Output of a DFT surrogate for known or invented materials:

Calculations on Ca10Bi6Si13N30 in P1 with ML-DFT-r2SCAN yield a bulk elastic modulus of 114 GPa.

With ML-DFT-r2SCAN, we obtain for CoGe3Mo4 in I4/mcm, tetragonal a bulk elastic modulus of 218 GPa.

With ML-DFT-r2SCAN, we obtain for Au3Ni2Y in Cm, monoclinic a bulk elastic modulus of 138 GPa.

Calculations on AlLa3Ni15Ti4Zn in P4/mmm, tetragonal with ML-DFT-r2SCAN yield a bulk elastic modulus of 126 GPa.

Calculations on ordered Ti4In0.5Ga0.5C2 in Cmcm, orthorhombic with ML-DFT-r2SCAN yield a bulk elastic modulus of 161 GPa.

With ML-r²SCAN+rVV10, we obtain for CdCsTe3Y in Cmcm, orthorhombic a bulk elastic modulus of 22.0 GPa.

Calculations on IrPd2 in Cmcm, orthorhombic with ML-DFT-r2SCAN yield a bulk elastic modulus of 238 GPa.

With ML-r²SCAN+rVV10, we obtain for In2STe2 in P21/m, monoclinic a bulk elastic modulus of 20.3 GPa.

Calculations on Al3Hf4ZnZr in P-6m2, hexagonal with ML-DFT-r2SCAN yield a bulk elastic modulus of 119 GPa.

Calculations on HfCr3Co4Ge4 in P-43m with ML-r²SCAN+rVV10 yield a bulk elastic modulus of 147 GPa.

With ML-DFT-PBEsol, we obtain for RbNdP4O12 in C2/c a bulk elastic modulus of 39.2 GPa.

Calculations on Ba4Sb4Se in P42/nmc, tetragonal with ML-r²SCAN+rVV10 yield a bulk elastic modulus of 33.0 GPa.